ML-r2SCAN meta-GGA gives As2MgO6 in #162 a stiffness coefficient c13 of 59 GPa. ML-r2SCAN meta-GGA gives Er2Sc3Si4 in P41212 a stiffness coefficient c13 of 49 GPa. ML-r2SCAN meta-GGA gives Pt4Sn3Sr2Ti in #59 a stiffness coefficient c13 of 86 GPa. ML-r2SCAN+U predicts that Fe3Li7O8 in #2 has a stiffness coefficient c13 of 51 GPa. ML-r2SCAN meta-GGA predicts that SrNiY4 in Cmcm has a stiffness coefficient c13 of 23 GPa. ML-r2SCAN meta-GGA gives Al9Cr2In3Te4 in #1 a stiffness coefficient c13 of 29 GPa. ML-r2SCAN meta-GGA predicts that Ca6P6Pt7Ta in #59 has a stiffness coefficient c13 of 77 GPa. ML-r2SCAN meta-GGA gives C3Ti2Y2 in #10 a stiffness coefficient c13 of 68 GPa. ML-r2SCAN meta-GGA predicts that La3In4Ni3Pt2 in P1 has a stiffness coefficient c13 of 68 GPa. ML-r2SCAN meta-GGA predicts that Sr2NBr (strontium nitride bromide) in #33 has a stiffness coefficient c13 of 28 GPa. ML-r2SCAN+rVV10 gives Co2Te6W in #12 a stiffness coefficient c13 of 28 GPa. ML-r2SCAN meta-GGA predicts that Ba4Hf4O11 in #123 has a stiffness coefficient c13 of 84 GPa.